Estimated by a model fitted to DFT

We ran surrogate HSE06 on a complex of a Na_Hf substitution and Ta at a Hf site in monoclinic HfO2 [P21/c] (remark: shallow levels aren't counted) and found that its transition level for +2/+1 relative to the VBM is 0.43 eV.